Properties predicted by machine learning for known or invented materials (not calculations)

We ran ML-r²SCAN+rVV10 with HSE06 band edges on hexagonal YCo5(0001) deposited on tetragonal barium tritelluride (001) (remark: this method failed a lab check) and found that its electron barrier is 0.44 eV.
We ran ML-r²SCAN+rVV10 with HSE06 band edges on hexagonal ruthenium(10-11) deposited on rhombohedral NaHoS2(10-14) (remark: this method failed a lab check; 4f levels left out) and found that its electron barrier is 0.69 eV.
When I4/mmm NbGa3(001) on P63mc GaN(11-20) is calculated with ML-r²SCAN+rVV10 with HSE06 band edges (remark: this method failed a lab check), the electron barrier is 0.97 eV.
We ran ML-r²SCAN+rVV10 with HSE06 band edges on orthorhombic Pd3Te2(010) deposited on cubic cadmium sulfide (110) (remark: this method failed a lab check) and found that its electron barrier is 0.49 eV.
When hexagonal tantalum disilicide (10-11) deposited on tetragonal InGaAs2(001) [zincblende (100)] is calculated with ML-r²SCAN+rVV10 with HSE06 band edges (remark: this method failed a lab check), the electron barrier is 0.13 eV.
We ran ML-r²SCAN+rVV10 with HSE06 band edges on Pm-3m TiTc(111) on I4/mmm La2O2Te(101), fit 2 (remark: this method failed a lab check) and found that its electron barrier is 0.98 eV.
When orthorhombic Nb2B3(010) deposited on cubic zinc sulfide (110) is calculated with ML-r²SCAN+rVV10 with HSE06 band edges (remark: this method failed a lab check), the electron barrier is 1.31 eV.
When cubic sodium(100) deposited on SrSnF6(11-20) [R-3] is calculated with ML-r²SCAN+rVV10 with HSE06 band edges (remark: this method failed a lab check), the electron barrier is 0.24 eV.
When orthorhombic chromium monoboride (010) deposited on cubic indium oxide (100) is calculated with ML-r²SCAN+rVV10 with HSE06 band edges (remark: this method failed a lab check), the electron barrier is -0.30 eV.
When tetragonal SrGa4(112) deposited on cubic lithium oxide (111), coincidence cell 2 is calculated with ML-r²SCAN+rVV10 with HSE06 band edges (remark: this method failed a lab check), the electron barrier is 3.78 eV.
When cubic molybdenum(111) deposited on cubic bismuth silicon oxide (100) is calculated with ML-r²SCAN+rVV10 with HSE06 band edges (remark: this method failed a lab check), the electron barrier is 0.80 eV.
We ran ML-r²SCAN+rVV10 with HSE06 band edges on Pm-3n W(111) on Fm-3m ZrO2(111) (remark: this method failed a lab check) and found that its electron barrier is 1.27 eV.
When tetragonal TaMoN(001) deposited on rhombohedral Ba3P2O8(0001) is calculated with ML-r²SCAN+rVV10 with HSE06 band edges (remark: this method failed a lab check), the electron barrier is 2.58 eV.
When hexagonal tungsten carbide (10-10) deposited on tetragonal BaCu2O2(100) is calculated with ML-r²SCAN+rVV10 with HSE06 band edges (remark: this method failed a lab check), the electron barrier is 1.75 eV.
When cubic HoTl(100) deposited on cubic ScNiBi(110) is calculated with ML-r²SCAN+rVV10 with HSE06 band edges (remark: this method failed a lab check; 4f levels left out), the electron barrier is 0.27 eV.
We ran ML-r²SCAN+rVV10 with HSE06 band edges on I41/amd Sn(110) on Fm-3m LaN(100) (remark: this method failed a lab check) and found that its electron barrier is -0.44 eV.
When I4/mmm In(110) on Pnma BaSi2O5(100) is calculated with ML-r²SCAN+rVV10 with HSE06 band edges (remark: this method failed a lab check), the electron barrier is 2.43 eV.
We ran ML-r²SCAN+rVV10 with HSE06 band edges on P-6m2 WC(10-10) on I-42d CuGaSe2(103) (remark: this method failed a lab check) and found that its electron barrier is 0.57 eV.
When cubic gold(111) deposited on cubic copper tantalum selenide (100) is calculated with ML-r²SCAN+rVV10 with HSE06 band edges (remark: this method failed a lab check), the electron barrier is 1.26 eV.
When orthorhombic LaRh(001) deposited on orthorhombic Sr2Sn(100) is calculated with ML-r²SCAN+rVV10 with HSE06 band edges (remark: this method failed a lab check), the electron barrier is 0.17 eV.
We ran ML-r²SCAN+rVV10 with HSE06 band edges on tetragonal ruthenium dioxide (100) deposited on rhombohedral LaCuO2(11-20) (remark: this method failed a lab check) and found that its electron barrier is 2.79 eV.
We ran ML-r²SCAN+rVV10 with HSE06 band edges on cubic platinum(100) deposited on orthorhombic aluminum tetraoxycarbide (110) (remark: this method failed a lab check) and found that its electron barrier is 3.12 eV.
When hexagonal ruthenium(10-10) deposited on tetragonal Ba2ZnN2(110), coincidence cell 2 is calculated with ML-r²SCAN+rVV10 with HSE06 band edges (remark: this method failed a lab check), the electron barrier is -0.08 eV.
We ran ML-r²SCAN+rVV10 with HSE06 band edges on P4/mmm TiAl(110) on Pnma SnSe(100) (remark: this method failed a lab check) and found that its electron barrier is 0.15 eV.